These calculated values have been blurred a little, so none is exact

## ferroelectric orthorhombic HfO2, nearest-neighbour pair of a single Sr atom replacing Hf and the Ta-on-Hf substitution
approximate HSE06 results
remark: some electrons of Sr_Hf–Ta_Hf(-4) may be the host's own
-2/-4 thermodynamic level (from VBM): 5.25 eV

## wurtzite AlN, C on N's site next to S on N's site
approximate HSE06 results
remark: at or just beyond a band edge in HSE06
ε(0/-1) above the valence band maximum: 5.77 eV